plutonium(V) fluoride (P2/m) was studied in ML-r²SCAN+rVV10, where its electron density of states mass equals 21 m_e.